Estimated by a model fitted to DFT

{"compound": "α-Al2O3", "system": "substitutional As on the O sublattice diffusing with a O vacancy with charge +1", "method": "estimated r2SCAN", "diffusion barrier [eV]": 3.07}
{"compound": "β-Ga2O3", "space_group": "C2/m", "system": "nearest-neighbour configuration of Sr at a site normally held by Ga and one Cu atom in place of a host Ga atom", "method": "ML-estimated HSE06", "remark": "shallow levels aren't counted", "transition level below conduction band (-1/-2) [eV]": 1.95}
{"compound": "4H-SiC", "space_group": "P63mc", "system": "substitutional Be on the Si site in the first coordination shell of Br occupying one Si site", "method": "ML-estimated HSE06", "neutral-state association energy [eV]": 3.87}
{"compound": "wurtzite AlN", "system": "Cl on N's site next to Mn on Al's site", "method": "ML-estimated HSE06", "binding energy of the neutral pair [eV]": 3.99}